formula & symmetry & system & theory & remark & (0/+1) level relative to the valence band maximum [eV] \\
\hline
Ra$_{2}$AuScO$_{4}$ & P4/mmm, #123 & antisite Au on the Sc sublattice & ML-HSE06 & further charges may be stable & 0.5 \\
CaPdP$_{2}$O$_{7}$ & Imma, #74 & Ho-on-Ca substitution & ML-DD-RSH-CAM & further charges may be stable; 4f levels left out & 3.4 \\
BaSiN$_{2}$ & Pbca, #61 & O-on-N substitution & ML-HSE06 & further charges may be stable & 3.6 \\
Na4Li2Se2S & P21 & S vacancy & ML-HSE06 & further charges may be stable & 2.3 \\
ZnSn$_{2}$O$_{5}$ & Cmcm, #63 & interstitial Zn & ML-r²SCAN with HSE06 band edges & further charges may be stable & 2.8 \\
Mg3WN4 & Pmn21 & Be on Mg's site & ML-HSE06 & further charges may be stable & 0.3 \\
Ba$_{4}$GeSiS$_{8}$ & Pmc2$_{1}$, #26 & O-on-S substitution & ML-r²SCAN with HSE06 band edges & further charges may be stable & 0.4 \\
Mg$_{3}$N$_{2}$ & I4/mmm, #139 & interstitial H atom & ML-HSE06 & further charges may be stable & 2.2 \\